Machine-learning estimates, not calculations

Compound; Space group; System; Theory; Remark; Transition level (5+/3+) above Ev [eV]
InGaZnO₄; P2/m; Sn–S defect pair (SnIn–SO), chemically ordered alloy; ML-HSE06; shallow levels aren't counted; 0.27